Estimated by a model fitted to DFT

TbHg(100)/ScNiSb(100) by ML-r2SCAN+rVV10 (remark: this method failed a lab check: work of separation) → interfacial work of separation 2.3 J m-2
VB(111)/Fe(110) by ML-r2SCAN+rVV10 → interfacial work of separation 5.2 J m-2
ZrSiSe(001)/ZnTiO3(0001) by ML-r2SCAN+rVV10 (remark: this method failed a lab check: work of separation) → interfacial work of separation 0.5 J m-2
Fd-3m PrPt2(100) on Fd-3m YPt2(100) by ML-r2SCAN+rVV10 → interfacial work of separation 4.2 J m-2
Pnma Pt2Ge3(100) on I-4 Ni3P(110) by ML-r2SCAN+rVV10 → interfacial work of separation 2.5 J m-2
YbIn(110)/WC(11-20) by ML-r2SCAN+rVV10 → interfacial work of separation 3.3 J m-2
Pm-3m LuMg(100) on Fd-3m ScNi2(100) by ML-r2SCAN+rVV10 → interfacial work of separation 3.3 J m-2
Mo2N(001)/NdOBr(001) by ML-r2SCAN+rVV10 (remark: this method failed a lab check: work of separation) → interfacial work of separation 0.6 J m-2
monoclinic MoO2(100)/ZrB2(11-20) by ML-r2SCAN+rVV10 → interfacial work of separation 2.2 J m-2
Pm-3m BaSnO3(100) on Pnma SrHfO3(010) by ML-r2SCAN+rVV10 → interfacial work of separation 3.1 J m-2
Pt2B(0001)/MoSe2(0001) by ML-r2SCAN+rVV10 (remark: this method failed a lab check: work of separation) → interfacial work of separation 0.9 J m-2
Hf3Te2(001)/CaO(100) by ML-r2SCAN+rVV10 (remark: this method failed a lab check: work of separation) → interfacial work of separation 0.4 J m-2
CaTi2O4(001)/VB2(10-12) by ML-r2SCAN+rVV10 → interfacial work of separation 2.3 J m-2
Al(111)/Ca2GeO4(100) by ML-r2SCAN+rVV10 (remark: this method failed a lab check: work of separation) → interfacial work of separation 0.7 J m-2
MoP(10-10)/AgAlS2(110) by ML-r2SCAN+rVV10 (remark: this method failed a lab check: work of separation) → interfacial work of separation 0.9 J m-2
Mo3Ge(100)/SrZn2P2(0001) by ML-r2SCAN+rVV10 (remark: this method failed a lab check: work of separation) → interfacial work of separation 2.3 J m-2
ZrB12(100)/GdTaO4(001) by ML-r2SCAN+rVV10 (remark: this method failed a lab check: work of separation) → interfacial work of separation 2.1 J m-2
HoS(100)/HfB2(0001) by ML-r2SCAN+rVV10 → interfacial work of separation 2.5 J m-2
MoP2(010)/Ir2P(111) by ML-r2SCAN+rVV10 → interfacial work of separation 2.5 J m-2
Ni(110)/VNi3(101) by ML-r2SCAN+rVV10 → interfacial work of separation 5.5 J m-2
NdS(100)/TaS2(0001) by ML-r2SCAN+rVV10 → interfacial work of separation 1.6 J m-2
Ta(110)/Mo2C(101) (ζ-Fe2N structure) stack by ML-r2SCAN+rVV10 (remark: this method has passed no lab check, and failed one on pairs that react) → interfacial work of separation 5 J m-2
V(110)/TaN-terminated TaN(11−21) (ε-TaN structure) stack by ML-r2SCAN+rVV10 (remark: this method has passed no lab check, and failed one on pairs that react) → interfacial work of separation 4.1 J m-2
LaPd3(100)/Co2FeAl(100) by ML-r2SCAN+rVV10 → interfacial work of separation 4.5 J m-2
TaB(111)/MgPd(110) by ML-r2SCAN+rVV10 → interfacial work of separation 3.1 J m-2
TiSi2(001) [Fddd]/FePt(101) by ML-r2SCAN+rVV10 → interfacial work of separation 4.2 J m-2
Fm-3m Li2S(110) on P63/mmc MgMoN2(10-12) by ML-r2SCAN+rVV10 → interfacial work of separation 1 J m-2
Au(001) on Al2SiO5(101) (andalusite structure) by ML-r2SCAN+rVV10 (remark: this method failed a lab check: a work of adhesion's change between two substrates) → interfacial work of separation 0.6 J m-2
P63/mmc Cd(0001) on Cmcm VB(111) by ML-r2SCAN+rVV10 → interfacial work of separation 1.9 J m-2
Cd(0001) on PbO(001) (litharge structure) by ML-r2SCAN+rVV10 (remark: this method failed a lab check: a work of adhesion's change between two substrates) → interfacial work of separation 0.4 J m-2
TmIn3(111)/Nb(100) by ML-r2SCAN+rVV10 → interfacial work of separation 2.8 J m-2
Pm-3m PaIr3(100) on Pm-3n Nb3Ge(100) by ML-r2SCAN+rVV10 → interfacial work of separation 6 J m-2